crystal	space group	system	functional	remark	result
Ba3SrO4	#166	-	ML-r²SCAN	-	bulk modulus B 79 GPa
CaxPb1−xHfO3 (x = 0.5)–KNbO3 heterointerface, strained to LaScO3 (001)	-	-	an ML model of a dielectric-dependent hybrid + SOC	this method failed a lab check	valence band offset ΔEv (positive if lower in KNbO3) 0.77 eV
Ba2NbN3	Cc	N vacancy	ML-DD-RSH-CAM	further charges may be stable	(+1/0) defect level above the top of the valence band 2.81 eV
Y2Ti3NbFe8Si2Pd	Imm2	-	ML-r²SCAN	-	shear modulus 73 GPa
Ca4Ga7AlO16	Pmn21	-	ML-r²SCAN	-	estimated electronic band gap 3.90 eV
Y6In5Ga	#65	-	ML-r²SCAN	-	estimated electronic band gap 0.00 eV
Zn8TeSe2S5	#1	Se-on-Te antisite defect	ML-r²SCAN+rVV10 with HSE06 band edges	further charges may be stable	(0/-1) defect level above the top of the valence band 2.72 eV
Na(110) on Ni2Si(100) (Co2Si structure)	-	-	ML-r²SCAN+rVV10	this method failed a lab check	work of separation (WoS) 1.50 J m⁻²
KF(100)/HfS2(0001), lattice match 2	-	-	ML-r²SCAN+rVV10	this method failed a lab check	work of interfacial separation 0.20 J m⁻²
Ba7B4S13	#15	-	ML-r²SCAN+rVV10	-	electron band mass 2.59 mₑ
NaAl5Se8	#44	-	ML-r²SCAN	-	valence-band hole effective mass 1.27 mₑ
glassy 58SiO2·42HfO2	-	-	ML-r²SCAN+rVV10	a learned potential made the glass	elastic modulus (E) 82 GPa